Task: estimate the ML-r2SCAN result for a largely disordered Pb gate electrode on a-HfSiO4 (remark: a learned potential made the glass).
Answer: unrelaxed work of adhesion 0.23 J m-2

Q: What does ML-r2SCAN give for Fe4Y5Ga (space group P4/mmm)?
A: The ħω_p is 3.12 eV.

Q: What does ML-r2SCAN+rVV10 with HSE06 band edges give for the TiSi2(010) (Cmcm)/monoclinic HfS3(001) contact (remark: this method failed a lab check)?
A: The n-type Schottky barrier height is 0.16 eV.

Task: estimate the ML-r2SCAN with HSE06's shift result for glassy hafnium silicon germanium oxynitride (Hf0.55Si0.35Ge0.1O0.938N0.708) (remark: a learned potential made the glass; this method failed a lab check).
Answer: predicted Tauc bandgap Eg 3.83 eV